# Values estimated by a neural network for possibly hypothetical materials (not first-principles results)

ML-r2SCAN predicts that largely disordered SnNb on amorphous Al2O3 with 2 O/nm² between them (remark: a learned potential made the glass) has a work of separation W<sub>sep</sub> without relaxation of 1.5 J m⁻².